ML estimates for materials that may not exist (not calculations).

[ML-r²SCAN] LaY3O6 (R3m), (01-12) surface: surface energy per unit area = 1.1 J m-2
[ML-r²SCAN+D3] a-AlGeSe (atomic ratio Al:Ge:Se = 20:27:53) (remark: a learned potential made the glass): estimated electronic gap not counting tail states = 1.9 eV
[ML-r²SCAN] largely disordered Sr₃Al/a-Al₂O₃ interface (remark: a learned potential made the glass; this method failed a lab check): effective workfunction Φ_eff = 3.1 eV
[ML-RPBE] As1 Hf4 Pb3 S4(121) slab (Immm, #71): nitrogen adsorption energy calculated with the RPBE functional = -0.3 eV
[ML-r²SCAN] Al1 Ge1 O6 Ta1(010) slab (Pbcn, #60), from the bulk band edges: E_vac − E_VBM = 7.5 eV
[ML-r²SCAN with hybrid band edges] a-Ta₂Hf₂O₉ in contact with GaN (remark: a learned potential made the glass; this method failed a lab check): conduction band discontinuity ΔEc (positive if higher in Ta₂Hf₂O₉) = 1.5 eV
[ML-r²SCAN+rVV10] Sb (011̄2)/1L WSi₂N₄ junction: work per unit area to rigidly separate the interface = 0.3 J m-2
[ML-r²SCAN] Ca1 Cu1 O4 Si1 (Pna2₁, #33): E_f = -2.5 eV/atom
[ML-r²SCAN+rVV10, quasi-harmonic to first order] CaCd3S4 (Cc): direction-averaged linear expansion coefficient αL(300 K) computed with the r2SCAN functional = 3 10⁻⁶/K
[ML-r²SCAN] Ac1 Cs5 Ge6 S2 Se8 (P2₁, #4): isotropic average of the lattice thermal conductivity tensor at 300 K without isotopic disorder (phonon Boltzmann equation, r2SCAN meta-GGA) = 0.32 W/m·K
[ML-r²SCAN] Zr2InC (P63/mmc), neutral In vacancy, In-rich: E_form = 2.8 eV
[ML-r²SCAN] Al4 Ba1 Ge1 Te8 (C2, #5): effective mass of holes = 1.3 m₀
[ML-r²SCAN] Ba3GeTe4 (C2/m): E_f = -1.5 eV/atom
[ML-r²SCAN+rVV10 with HSE06 band edges] monolayer ZrNCl on Cd(10-10) (remark: this method failed a lab check): n-type Schottky barrier height = 0.2 eV
[ML-r²SCAN with hybrid band edges] a-Sc₀.₆Al₀.₄O₁.₅ in contact with 1L MoTe₂ (remark: a learned potential made the glass; this method failed a lab check): conduction band discontinuity ΔEc (positive if higher in Sc₀.₆Al₀.₄O₁.₅) = 2.1 eV
[ML-r²SCAN+rVV10] amorphous Si55W24Ge12Al9 oxide (remark: a learned potential made the glass): Young's modulus of elasticity = 48 GPa
[ML-r²SCAN] As6 O25 Si5 (P3̄1c, #163), neutral vacancy on the O sublattice, μ_O at the O-rich limit: E_form = 2.1 eV
[ML-r²SCAN+rVV10] a-Zr₂₂Hf₈.₈Ga₃O₆₆.₂ (remark: a learned potential made the glass): material density = 6.6 g/cc
[ML-r²SCAN] Ti18Ag6N2O11 (P4/mmm): average linear thermal expansion coefficient at 300 K = 9 10⁻⁶/K
[ML-r²SCAN] Fe2 Hf1 Sn3(041) slab (Cmmm, #65): work function = 4.3 eV
[ML-r²SCAN] Y/BeTe (110) stack: energy per unit interface area = -1.9 J m-2
[ML-r²SCAN] LuAgS2 (Pnma), (110) surface: surface energy per unit area = 0.6 J m-2
[ML-r²SCAN, quasi-harmonic to first order] Hf2 Ti1 Zn1 (P4/mmm, #123): direction-averaged linear expansion coefficient αL(300 K) computed with the r2SCAN functional = 9 10⁻⁶/K
[ML-r²SCAN] Al8 Hf1 Sc3 (P3m1, #156): E_f = -0.5 eV/atom
[ML-r²SCAN+rVV10] Sb (0001) coating on Al-terminated Ti₂AlN (0001) (remark: this method failed a lab check): separation work = 0.8 J m-2
[ML-r²SCAN+rVV10] Cs2O (I4/m): estimated Eg = 1.4 eV
[ML-r²SCAN with HSE06 band edges] Mg2 P4 Si1 Sn1 (I4̄, #82), vacancy on the P sublattice (remark: further charges may be stable): E(+1/0) - E_VBM = 1.2 eV
[ML-r²SCAN+rVV10] Mo4 Nb3 Ti2(112̄1) slab (P3̄m1, #164): surface energy per unit area = 3.0 J m-2
[ML-r²SCAN] Cu1 Ir2 Mg1 Sc4(011̄8) slab (R3̄m, #166): work function = 3.6 eV
[ML-r²SCAN with HSE06's shift] a-GeTeSe (atomic ratio Ge:Te:Se = 19:32:49) (remark: a learned potential made the glass; this method failed a lab check): estimated Eg (Tauc) = 1.1 eV
[ML-r²SCAN] Ga1 Si1 Y3 (Cmmm, #65): bulk resistivity at room temperature = 110 uOhm cm
[ML-r²SCAN+rVV10] a-Hf₂₃.₉Ga₁₁.₃O₆₄.₈ (remark: a learned potential made the glass): Young's modulus of elasticity = 139 GPa